Formula  Space group  Method  Minimum unscreened plasma energy over polarizations [eV]
orthorhombic YSrGa4  Immm  ML-r2SCAN  2.66
AlRuPO  P4/nmm  ML-r2SCAN  0.75
tetragonal Sr2Ga3Si4Ge  P-4m2  ML-r2SCAN  1.60
orthorhombic Ca3HfGa6Ag40P2  Fmmm  ML-r2SCAN  3.53
tetragonal Zr2AlSi8P  P4/mmm  ML-r2SCAN  2.73
rhombohedral Ta3Ti3Nb3In4  R3  ML-r2SCAN  2.25
YW2  P63/mmc  ML-r2SCAN  3.86
orthorhombic TiFeRuIr  Pmmm  ML-r2SCAN  3.16
monoclinic AlCuPd3Au3  C2/m  ML-r2SCAN  5.51
tetragonal Sn2CuAgN  P4/mmm  ML-r2SCAN  4.51
TiAlZn  P-3m1  ML-r2SCAN  2.85
tetragonal ordered Mg0.625Zn0.375  I4/mcm  ML-r2SCAN  5.42